Approximate values from a learned model for real and hypothetical materials (not simulated directly)

Task: estimate the ML-r²SCAN result for a neutral vacancy on the Ni sublattice in NiIrSn2 (P-3m1, no. 164) (Ni-rich).
Answer: E_form 0.92 eV

Q: What does ML-r2SCAN+rVV10 give for a neutral Sc vacancy in Sc4GeTe7 (P-3m1) (Sc-rich)?
A: The E_form is 4.51 eV.

Q: What does ML-r2SCAN+rVV10 give for a neutral vacancy on the Ge sublattice in Ge3Te2Se2 (C2/m, no. 12) (Ge-rich)?
A: The E_form is 0.56 eV.

Q: What does ML-r²SCAN give for a neutral vacancy on the Ba sublattice in Ba2Pt2Sn (C2/c, no. 15) (Ba-rich)?
A: The E_form is 2.09 eV.

Task: estimate the ML-HSE result for a neutral vacancy on the O sublattice in Rb4V2O7 (C2/m, no. 12) (O-rich).
Answer: E_form 5.02 eV

Task: estimate the ML-HSE result for a neutral vacancy on the O sublattice in Hf2Si2O7 (C2/m, no. 12) (O-rich).
Answer: E_form 5.49 eV

Q: What does ML-r²SCAN give for a neutral vacancy on the F sublattice in Eu2PdF6 (Cmce, no. 64) (F-rich)?
A: The E_form is 4.30 eV.

Task: estimate the ML-r²SCAN result for a neutral vacancy on the Fe sublattice in W2FeGe (Imm2, no. 44) (Fe-rich).
Answer: E_form 1.23 eV

Task: estimate the ML-r²SCAN result for a neutral vacancy on the Fe sublattice in VFe3 (P-6m2, no. 187) (Fe-rich).
Answer: E_form 1.85 eV

Q: What does ML-r²SCAN give for a neutral vacancy on the Sr sublattice in SrSnSb2 (P-4m2, no. 115) (Sr-rich)?
A: The E_form is 3.24 eV.

Q: What does ML-r²SCAN give for a neutral vacancy on the Ir sublattice in Cd2Ir3O9 (I23, no. 197) (Ir-rich)?
A: The E_form is 4.27 eV.

Task: estimate the ML-r²SCAN result for a neutral Ti vacancy in NiTi6N4 (Cmcm) (Ti-rich).
Answer: E_form 2.96 eV

Task: estimate the ML-r²SCAN result for a neutral vacancy on the Te sublattice in zinc orthotellurate (R-3, no. 148) (Te-rich).
Answer: E_form 10.54 eV

Q: What does ML-r2SCAN+rVV10 give for a neutral As vacancy in B4AsP3 (P-43m) (As-rich)?
A: The E_form is 5.21 eV.

Task: estimate the ML-r²SCAN result for a neutral vacancy on the Ag sublattice in ordered K2Ag4Te2.25Se0.75 (P-62c, no. 190) (Ag-rich).
Answer: E_form 0.22 eV

Task: estimate the ML-r²SCAN result for a neutral W vacancy in W2B (I4/mcm) (W-rich).
Answer: E_form 2.50 eV